Surrogate-model predictions

Q: What does surrogate r2SCAN+rVV10 give for tetragonal CoPt(001)/rhombohedral RbSmO$_2$(10$\bar{1}$4) (remark: this method failed a lab check: work of separation)?
A: The separation work is 1.19 J m-2.

Task: estimate the surrogate r2SCAN+rVV10 result for Pm-3m Sc3InN(100) on Fm-3m Pd(111).
Answer: separation work 4.31 J m-2

Task: estimate the surrogate r2SCAN+rVV10 result for a CoAl(110) coating on TiAl-terminated Ti$_3$AlN(001) (remark: this method has passed no lab check, and failed one on pairs that react).
Answer: ideal work of separation (W$_{sep}$) 3.47 J m-2

Q: What does surrogate r2SCAN+rVV10 give for P-3m1 TiSe2(0001) on R-3m HgIn(11-20)?
A: The separation work is 0.65 J m-2.

Task: estimate the surrogate r2SCAN+rVV10 result for P63/mmc Zn(0001) on Pnma PbCl2(001) (remark: this method failed a lab check: work of separation).
Answer: separation work 0.42 J m-2

Q: What does surrogate r2SCAN+rVV10 give for F-43m AlSb(111)A on P-3m1 BaMg2Bi2(0001)?
A: The separation work is 0.91 J m-2.

Q: What does surrogate r2SCAN+rVV10 give for tetragonal NbPd$_3$(001)/hexagonal BN(0001) (remark: this method failed a lab check: work of separation)?
A: The separation work is 0.69 J m-2.

Q: What does surrogate r2SCAN+rVV10 give for hexagonal YCu$_5$(10$\bar{1}$0)/NaCl-type HoS(100)?
A: The separation work is 1.77 J m-2.

Q: What does surrogate r2SCAN+rVV10 give for hexagonal ZrNi$_3$(10$\bar{1}$0)/hexagonal Co(10$\bar{1}$1)?
A: The separation work is 4.49 J m-2.

Q: What does surrogate r2SCAN+rVV10 give for cubic ScAs(100)/cubic ScSb(100)?
A: The separation work is 0.63 J m-2.

Q: What does surrogate r2SCAN+rVV10 give for F-43m CdSe(110) on P42/nmc HfO2(100)?
A: The separation work is 0.73 J m-2.

Task: estimate the surrogate r2SCAN+rVV10 result for fcc Pt(111)/orthorhombic Ca$_2$Sn(100) (remark: this method failed a lab check: work of separation).
Answer: separation work 2.65 J m-2

Task: estimate the surrogate r2SCAN+rVV10 result for tetragonal SnO(001)/orthorhombic CuSbS$_2$(001).
Answer: separation work 0.37 J m-2

Q: What does surrogate r2SCAN+rVV10 give for P63/mmc LiO(0001) on P63mc ZnO(0001)A?
A: The separation work is 1.75 J m-2.

Task: estimate the surrogate r2SCAN+rVV10 result for orthorhombic Nb$_3$B$_4$(001)/orthorhombic Si$_2$N$_2$O(110) (remark: this method failed a lab check: work of separation).
Answer: separation work 2.7 J m-2

Task: estimate the surrogate r2SCAN+rVV10 result for α2-Ti$_3$Al(10$\bar{1}$0)/C49 ZrSi$_2$(001).
Answer: separation work 3.81 J m-2

Task: estimate the surrogate r2SCAN+rVV10 result for cubic RhSi(100)/orthorhombic Ni$_2$Ge(100).
Answer: separation work 2.77 J m-2

Q: What does surrogate r2SCAN+rVV10 give for orthorhombic Y$_3$Ge$_4$(001)/orthorhombic Co$_2$Si(101)?
A: The separation work is 3.21 J m-2.

Task: estimate the surrogate r2SCAN+rVV10 result for cubic vanadium dihydride (110) grown on orthorhombic Ag₂BaSnSe₄ (001) (remark: this method failed a lab check: work of separation).
Answer: separation work 1.17 J m-2

Task: estimate the surrogate r2SCAN+rVV10 result for β-BeO$_2$H$_2$(001)/hexagonal SrAgP(10$\bar{1}$4).
Answer: separation work 0.74 J m-2

Task: estimate the surrogate r2SCAN+rVV10 result for cubic YIr$_2$(111)/antifluorite Rh$_2$P(111).
Answer: separation work 3.09 J m-2

Q: What does surrogate r2SCAN+rVV10 give for hexagonal AuSn(10$\bar{1}$1)/tetragonal Y$_2$BiO$_2$(103)?
A: The separation work is 1.12 J m-2.

Task: estimate the surrogate r2SCAN+rVV10 result for D03 LaMg$_3$(111)/zircon-type NbBO$_4$(110) (remark: this method failed a lab check: work of separation).
Answer: separation work 2.34 J m-2

Q: What does surrogate r2SCAN+rVV10 give for tetragonal MnIr(110)/tetragonal CuAu(110)?
A: The separation work is 3.45 J m-2.